Surrogate-model predictions

tetragonal SrTiO3, Ca_Ti-K_Ti complex by surrogate HSE06 (remark: shallow levels aren't counted) => -1/-3 transition level relative to the CBM (downward) 2.37 eV
m-ZrO2, F at a site normally held by O immediately neighbouring Te on the O sublattice by estimated HSE06 (remark: shallow levels aren't counted) => +1/0 level below the conduction band minimum 0.32 eV
wurtzite BeO [P63mc], nearest-neighbour pair of the V_Be defect and one C atom in place of a host O atom by surrogate HSE06 (remark: shallow levels aren't counted) => depth of the -1/-2 level below the CBM 4.47 eV
cubic GaAs, Cl on As's site next to a vacancy of Ga by estimated HSE06 (remark: shallow levels aren't counted) => distance of the 0/-1 level below the conduction band 1.09 eV
diamond cubic Si [Fd-3m], Au on Si's site next to Au on Si's site by surrogate HSE06 (remark: shallow levels aren't counted) => transition level below conduction band (+1/0) 1.07 eV
ceria (CeO2) [Fm-3m], Mg_Ce-Cl_i complex by ML-estimated HSE06 (remark: shallow levels aren't counted) => CBM-referenced depth of ε(0/-1) 2.35 eV
fluorite CaF2, I on F's site next to Sb on Ca's site by ML-predicted HSE06 (remark: shallow levels aren't counted) => +4/+3 thermodynamic level below the CBM 9.04 eV
monoclinic HfO2 [P21/c], nearest-neighbor pair of a Sc_Hf substitution and P at an O site by ML-HSE06 (remark: shallow levels aren't counted) => energy of the +6/+4 transition below the conduction band bottom 4.32 eV
HfZrO4 [Pc], substitutional Ge on the Hf sublattice paired with a H_i interstitial, an ordered alloy by surrogate HSE06 (remark: shallow levels aren't counted) => +1/-1 transition level relative to the CBM (downward) 1.87 eV
cubic Y2O3, nearest-neighbour configuration of Te at a site normally held by O and the Ca_Y substitutional defect by ML-estimated HSE06 (remark: shallow levels aren't counted) => energy of the +3/+1 transition below the conduction band bottom 4.54 eV
sinoite (Si2N2O), S at an O site beside N in place of one O atom by ML-estimated HSE06 (remark: shallow levels aren't counted) => ε(+2/+1) measured down from the conduction band edge 6.06 eV
α-Al2O3 [R-3c], empty Al lattice site as a nearest neighbour of a single Na interstitial by ML-HSE06 (remark: shallow levels aren't counted) => transition level below conduction band (0/-1) 6.78 eV
beta-Si3N4 [P63/m], Nb at a site normally held by Si with a single P atom replacing Si as its nearest neighbour by ML-estimated HSE06 (remark: shallow levels aren't counted) => -3/-4 transition level relative to the CBM (downward) 0.3 eV
w-AlN, Fe at a site normally held by Al directly beside the Hf-on-Al substitution by ML-predicted HSE06 (remark: shallow levels aren't counted) => +1/0 thermodynamic level below the CBM 2.98 eV
rhombohedral LaAlO3, nearest-neighbor pair of Re at an Al site and a Ga_O substitution by ML-HSE06 (remark: shallow levels aren't counted) => distance of the +2/+1 level below the conduction band 2.55 eV
2H-WS2 [P63/mmc], Br atom occupying a S site next to a Li atom occupying a W site by estimated HSE06 (remark: shallow levels aren't counted) => distance of the -1/-2 level below the conduction band 0.83 eV
anatase TiO2 [I41/amd], 1NN complex of one Al atom in place of a host Ti atom with C at a site normally held by O by ML-HSE06 (remark: shallow levels aren't counted) => transition level below conduction band (0/-3) 0.16 eV
wurtzite GaN, gallium at a nitrogen site paired with an extra, interstitial fluorine atom by estimated HSE06 (remark: shallow levels aren't counted) => transition level below conduction band (+3/+1) 2.02 eV
β-Ga2O3, Sc on the Ga sublattice and the V_Ga defect on neighbouring sites by ML-predicted HSE06 (remark: shallow levels aren't counted) => 0/-1 transition level relative to the CBM (downward) 2.86 eV
zinc-blende CdTe, carbon in place of one tellurium atom paired with indium on the cadmium site by ML-estimated HSE06 (remark: shallow levels aren't counted) => depth of the +1/-1 level below the CBM 1.33 eV